Estimated by a model fitted to DFT

Task: estimate the surrogate r2SCAN+rVV10 result for orthorhombic PtSi(101) grown on orthorhombic MoP2(010).
Answer: work of separation 1.71 J/m²

Q: What does surrogate r2SCAN+rVV10 give for Fm-3m Ag(110) on Pbam Ru5Si3(110)?
A: The work of separation is 3 J/m².

Task: estimate the surrogate r2SCAN+rVV10 result for Pm-3n Mo3Si(100) on Fm-3m LiCl(100) (remark: this method failed a lab check: work of separation).
Answer: work of separation 0.56 J/m²

Task: estimate the surrogate r2SCAN+rVV10 result for Fd-3m LaRu2(111) on F-43m YPtSb(110) (remark: this method failed a lab check: work of separation).
Answer: work of separation 2.12 J/m²

Task: estimate the surrogate r2SCAN+rVV10 result for orthorhombic Cu2SnTe3(010) grown on hexagonal Zr(0001).
Answer: work of separation 2.36 J/m²

Task: estimate the surrogate r2SCAN+rVV10 result for Imm2 Cu2GeTe3(010) on Fm-3m CrN(100) (remark: this method failed a lab check: work of separation).
Answer: work of separation 0.77 J/m²

Task: estimate the surrogate r2SCAN+rVV10 result for tetragonal Zr5Te4(110) grown on tetragonal BaTiO3(100) (remark: this method failed a lab check: work of separation).
Answer: work of separation 1.32 J/m²

Q: What does surrogate r2SCAN+rVV10 give for F-43m TiPtGe(100) on P-4m2 AlInAs2(100) [zincblende (110)]?
A: The work of separation is 1.71 J/m².

Q: What does surrogate r2SCAN+rVV10 give for orthorhombic SrRuO3(010) grown on orthorhombic GdScO3(001) (remark: this method failed a lab check: work of separation)?
A: The work of separation is 2.21 J/m².

Task: estimate the surrogate r2SCAN+rVV10 result for rhombohedral NiTiO3(0001) grown on rhombohedral KLaTe2(10-11).
Answer: work of separation 0.84 J/m²

Task: estimate the surrogate r2SCAN+rVV10 result for P63/mmc RhTe(10-10) on P63/mmc Ti2GaC(0001).
Answer: work of separation 3.59 J/m²

Task: estimate the surrogate r2SCAN+rVV10 result for monoclinic CuAl(10-1) grown on monoclinic Cu2GeS3(010) (remark: this method failed a lab check: work of separation).
Answer: work of separation 1.47 J/m²